Within ML-DFT-HSE06, SrNaRb3Cl6 in R-3c, no. 167 is found to have a predicted band gap of 6.46 eV.
Pd and U on each other's sites in InPd2U2 in P4/mbm (charge: 0) was studied in ML-DFT-r2SCAN, where its energy to exchange two nearby atoms equals 1.76 eV.